These calculated values have been blurred a little, so none is exact

approximate HSE06 predicts that the N_O-Sr_Hf pair in HfO2 (space group Pca21) has a binding energy (positive if they attract) (N_O(0) + Sr_Hf(-2) → N_O–Sr_Hf(-2)) of 0.07 eV.